LiIn$_{5}$I$_{6}$ in C2/m
functional: ML-r2SCAN+rVV10
electron effective mass: 0.34 m_e

H$_{21}$C$_{8}$S$_{2}$N$_{9}$O$_{8}$ in P4/mmm
functional: ML-r2SCAN+rVV10
electron effective mass: 5.1 m_e

Mg$_{4}$RuOF$_{11}$ in P$\bar{1}$
functional: ML-DFT (r2SCAN)
electron effective mass: 25.5 m_e

MnGa$_{3}$Cu$_{3}$O$_{10}$ in C2/m
functional: ML-r2SCAN+U
electron effective mass: 5.3 m_e

HfBr$_{3}$ in C2/c
functional: ML-r2SCAN+rVV10
electron effective mass: 2.06 m_e

K2BaSnTe4 in I-42m
functional: ML-r2SCAN+rVV10
electron effective mass: 0.40 m_e

Ra$_{2}$Pa$_{2}$O$_{7}$ in Fd$\bar{3}$m
functional: ML-DFT (r2SCAN)
electron effective mass: 12.0 m_e

Ag$_{2}$Ni$_{4}$Mn$_{3}$Fe(PO$_{4}$)$_{6}$ in C2
functional: ML-r2SCAN+U
electron effective mass: 27.4 m_e

HfF$_{4}$ in I4$_{1}$/amd
functional: ML-DFT (r2SCAN)
electron effective mass: 2.71 m_e

Fr$_{2}$NaGaP$_{2}$ in Ibam
functional: ML-r2SCAN+rVV10
electron effective mass: 0.29 m_e

K3Al3Ge2S10O40 in Cm
functional: ML-DFT (r2SCAN)
electron effective mass: 0.89 m_e

Rb$_{2}$PtI$_{2}$Cl$_{4}$ in I4/mmm
functional: ML-r2SCAN+rVV10
electron effective mass: 0.42 m_e